To the reader: each result here is what a machine-learned model estimates the named functional would give, not a calculation or measurement. Some random noise has been added.

System: orthorhombic perovskite-type LaInO3(001) coated with Pt(111), with 1.0e15 atoms/cm² of sulfur at the boundary (remark: not checked against measurements); functional: ML-predicted r²SCAN; relaxed separation work: 0.38 J/m².
Estimated binding energy Eb (isolated defects minus complex) for neutral pair from neutral constituents for B-site Sn complexed with N-site Cl in zinc-blende boron nitride (ML-predicted HSE06): -0.68 eV.
With ML-predicted HSE06, the pair binding energy (isolated defects minus complex) for neutral defects for interstitial Ta next to interstitial W in diamond-cubic Ge (Fd-3m) is about 1.5 eV.
At the ML-predicted r²SCAN level, the bulk-to-interface transfer energy (dopant energy at the best interface site minus that in the semiconductor) for interstitial lithium at the buried interface of WGe2 (MoSi2 type)-covered Si(001) (remark: an idealized interface) is -0.8 eV.
ML-predicted r²SCAN segregation energy for an interstitial nickel atom at the boundary between Si(111) and a film of Zr2Si (remark: an idealized interface): -1.08 eV.
In the ML-predicted HSE06 description of a Cl–Ge defect pair (Cl_Si–Ge_Si) in Si, the complex binding energy (> 0 is attractive) for neutral pair from neutral constituents is 0.35 eV.
For the best-site segregation energy (interface minus semiconductor interior) of magnesium on the Si sublattice at the interface between PdGa and Si(111) (remark: an idealized interface), ML-predicted r²SCAN yields about -3.13 eV.
Note that the ML-predicted HSE06 binding energy for neutral pair from neutral constituents (positive if bound) for a sodium substitutional next to an indium substitutional in Ge is 1.0 eV.
Estimated E_bind (neutral pair from neutral constituents, positive means attraction) for Cd on Si's site next to In on Ge's site in zinc-blende SiGe (F-43m, an ordered alloy) (ML-predicted HSE06): about 0.2 eV.
ML-predicted HSE06 trap binding energy (last interstitial only, all species neutral, positive if trapped) for interstitial sulfur held at a monovacancy with two Ga substituted in its first shell in diamond cubic Si (Fd-3m): 6.04 eV.
What does ML-predicted r²SCAN give for the minimum segregation energy (interface minus semiconductor interior, at the most favourable site) of tellurium on the Si sublattice at the interface of SiGe(001) with an overlayer of Si0.2Ti0.8O2 (remark: an idealized interface; a learned potential made the glass)? about -1.2 eV.
With ML-predicted r²SCAN, the dopant segregation energy for the Co/Ge(110) interface with interstitial manganese (remark: an idealized interface) is -3.3 eV.
Modelling a pair of adjacent defects in monolayer MoSe2 comprising a single chlorine adatom and a single hafnium adatom with ML-predicted HSE06, one finds that the defect-pair binding energy (all species neutral, positive for attraction) is 3.06 eV.
The entry for a vacancy of F next to interstitial C in CaF2 (Fm-3m) records the ML-predicted HSE06 binding energy of the complex for neutral pair from neutral constituents (isolated defects minus complex) as 4.5 eV.
The value we adopt for the ML-predicted HSE06 total cluster binding energy of the STe2V complex in silicon-I (remark: all defects neutral) is 8.8 eV.
The ML-predicted r²SCAN functional places the segregation energy (minimum dopant energy over interface sites minus its energy within the semiconductor) for one lithium atom in an interstitial position in the interfacial region of Ca0.8Ge0.2O1.2/SiGe(001) (remark: an idealized interface; a learned potential made the glass) at -1.0 eV.
The ML-predicted HSE06 functional places the E<sub>b</sub> (energy cost of separating the pair) for neutral defects for a Be–As defect pair (Be<sub>Sc</sub>–As<sub>O</sub>) in cubic Sc<sub>2</sub>O<sub>3</sub> (No. 206) at about 2.7 eV.
For reference, the ML-predicted r²SCAN best-site segregation energy (interface minus semiconductor interior) for a single sulfur atom replacing Si at the buried interface of VGe2 (CrSi2 type)-covered Si(111) (remark: an idealized interface) is about -2.47 eV.
